AgInSnS$_{4}$ (I$\bar{4}$), T/K = 300 by ML-r²SCAN+rVV10 -> isotopically pure lattice thermal conductivity 2.0 W/(m K)
CsRb3B4C4 (P-1) by ML-r2SCAN meta-GGA -> mean lattice thermal conductivity with one isotope of each element at 300 K by the Boltzmann equation in r2SCAN 5 W/(m K)
Rb$_{2}$SiS$_{3}$ (P2$_{1}$/c), temperature: 300 by ML-r²SCAN+rVV10 -> mean lattice thermal conductivity with one isotope of each element at 300 K by the Boltzmann equation in r2SCAN 0.5 W/(m K)
KMg4(PO4)3 (Pnnm), at 300 K by ML-r2SCAN meta-GGA -> isotopically pure lattice thermal conductivity 3.1 W/(m K)
CuMn$_{2}$InS$_{4}$ (I$\bar{4}$) by ML-r2SCAN meta-GGA -> mean lattice thermal conductivity with one isotope of each element at 300 K by the Boltzmann equation in r2SCAN 9 W/(m K)
barium fluorosilicate (R$\bar{3}$) by ML-r2SCAN meta-GGA -> mean lattice thermal conductivity with one isotope of each element at 300 K by the Boltzmann equation in r2SCAN 2.4 W/(m K)
RuSbO4 (No. 14), 300 K by ML-r2SCAN meta-GGA -> isotopically pure lattice thermal conductivity 41 W/(m K)
K$_{2}$ThSeS$_{2}$ (C2/m), temperature: 300 by ML-r²SCAN+rVV10 -> mean lattice thermal conductivity with one isotope of each element at 300 K by the Boltzmann equation in r2SCAN 2.0 W/(m K)
Sc$_{2}$B$_{3}$N$_{5}$ (Imm2) by ML-r2SCAN meta-GGA -> mean lattice thermal conductivity with one isotope of each element at 300 K by the Boltzmann equation in r2SCAN 22 W/(m K)
NiMn$_{2}$O$_{6}$ (C2/m), T/K = 300 by ML-r²SCAN+U -> isotopically pure lattice thermal conductivity 77 W/(m K)
Li2Ca2Si2O7 (P6122), temperature: 300 by ML-r2SCAN meta-GGA -> mean lattice thermal conductivity with one isotope of each element at 300 K by the Boltzmann equation in r2SCAN 3.1 W/(m K)
YI$_{2}$Cl (Cmc2$_{1}$), temperature: 300 by ML-r²SCAN+rVV10 -> mean lattice thermal conductivity with one isotope of each element at 300 K by the Boltzmann equation in r2SCAN 1.3 W/(m K)
Cs$_{2}$Rb$_{4}$Mg$_{9}$Si$_{3}$As$_{12}$ (Fdd2), T/K = 300 by ML-r²SCAN+rVV10 -> isotopically pure lattice thermal conductivity 1.0 W/(m K)
Zr$_{2}$Ti$_{3}$ZnMoO$_{14}$ (P$\bar{1}$), T/K = 300 by ML-r2SCAN meta-GGA -> isotopically pure lattice thermal conductivity 2.5 W/(m K)
K$_{6}$InTe$_{4}$Br (P6$_{3}$mc), T/K = 300 by ML-r²SCAN+rVV10 -> isotopically pure lattice thermal conductivity 0.4 W/(m K)
Li$_{2}$RaSe$_{2}$ (I4/mmm), T/K = 300 by ML-r²SCAN+rVV10 -> isotopically pure lattice thermal conductivity 3 W/(m K)
Na$_{18}$In$_{2}$Hg$_{3}$Te$_{11}$S (C2/m), T/K = 300 by ML-r²SCAN+rVV10 -> isotopically pure lattice thermal conductivity 0.4 W/(m K)
β-NaFeO2-type magnesium tin nitride, T/K = 300 by ML-r2SCAN meta-GGA -> isotopically pure lattice thermal conductivity 50 W/(m K)
BaMg2N2 (P-3m1), at 300 K by ML-r2SCAN meta-GGA -> isotopically pure lattice thermal conductivity 7 W/(m K)
ThZr$_{6}$Ni$_{7}$In$_{3}$PbBi$_{3}$ (R3), temperature: 300 by ML-r²SCAN+rVV10 -> mean lattice thermal conductivity with one isotope of each element at 300 K by the Boltzmann equation in r2SCAN 6 W/(m K)
HgGa$_{4}$As$_{4}$Se (P6$_{3}$22), temperature: 300 by ML-r2SCAN meta-GGA -> mean lattice thermal conductivity with one isotope of each element at 300 K by the Boltzmann equation in r2SCAN 4 W/(m K)
Tb2SeSIBrO6 (Pnma, orthorhombic), 300 K by ML-r2SCAN meta-GGA -> isotopically pure lattice thermal conductivity 1.2 W/(m K)
Ba4TlI8F (P21), at 300 K by ML-r²SCAN+rVV10 -> isotopically pure lattice thermal conductivity 0.31 W/(m K)
EuSbO$_{4}$ (C2/c), T/K = 300 by ML-r2SCAN meta-GGA -> isotopically pure lattice thermal conductivity 7 W/(m K)